Estimates for ideal, clean interfaces

tetragonal ZrO2(001)/MgSc2S4(110) stack | ML-r2SCAN+rVV10 | work of separation: 1.43 J/m²
Pd20Te7(01-12)/ScF3(110) stack | ML-r2SCAN+rVV10 (remark: this method failed a lab check: work of separation) | work of separation: 0.34 J/m²
BaZnO2(10-10)/trigonal La2O3(01-11) stack | ML-r2SCAN+rVV10 | work of separation: 1.22 J/m²
Pm-3m VTc(110) on Fd-3m ZrMo2(110) | ML-r2SCAN+rVV10 | work of separation: 5 J/m²
TmIn3(100)/MgPd(100) stack | ML-r2SCAN+rVV10 | work of separation: 3.15 J/m²
Cu2ZnSnSe4(001)/orthorhombic BaTiO3(100) stack | ML-r2SCAN+rVV10 | work of separation: 1.13 J/m²
I4/mcm Mo5Si3(110) on P-4m2 AlInAs2(100) [zincblende (110)] | ML-r2SCAN+rVV10 (remark: this method failed a lab check: work of separation) | work of separation: 2.42 J/m²
TiW(110) [bcc (110)]/BaAg2(112) stack | ML-r2SCAN+rVV10 | work of separation: 2.21 J/m²
P-3m1 HfSe2(0001) on R3m MoS2(0001) | ML-r2SCAN+rVV10 | work of separation: 0.28 J/m²
Ta2Ni(211)/Pd16S7(110) stack | ML-r2SCAN+rVV10 | work of separation: 4.3 J/m²
tetragonal GeO2(100)/BaGeO3(001) stack | ML-r2SCAN+rVV10 | work of separation: 1.03 J/m²
LaH2(110)/SrTl(110) stack | ML-r2SCAN+rVV10 | work of separation: 1.24 J/m²
Hf3Ge2(100)/SrMg2N2(10-11) stack | ML-r2SCAN+rVV10 (remark: this method failed a lab check: work of separation) | work of separation: 2.19 J/m²
ZrAl3(101)/BeTe(110) stack | ML-r2SCAN+rVV10 (remark: this method failed a lab check: work of separation) | work of separation: 1.06 J/m²
BaNb4O6(001)/AgAlO2(10-10) stack | ML-r2SCAN+rVV10 (remark: this method failed a lab check: work of separation) | work of separation: 1 J/m²
Cr(110) deposited on Sr-terminated SrZrO3(101) | ML-r2SCAN+rVV10 (remark: this method failed a lab check: a work of adhesion's change between two substrates) | work of separation: 1.56 J/m²